Machine-learning estimates, not calculations

Within estimated r²SCAN+rVV10, Rh(111) on Na2O(110) (antifluorite structure) (remark: this method failed a lab check: a work of adhesion's change between two substrates) is found to have a work of separation of 1.42 J/m².